According to ML-r²SCAN+rVV10, O₅SnU in #62 has a density of 7.33 g/cm³.
At the ML-r²SCAN+rVV10 level, F₄KO₂Re in #113 shows a density of 4.59 g/cm³.
According to ML-r²SCAN+U+rVV10, AuCrCuO₅ in #12 has a density of 5.91 g/cm³.
At the ML-r²SCAN+rVV10 level, H₂OS₃V₂ in #14 shows a density of 3.13 g/cm³.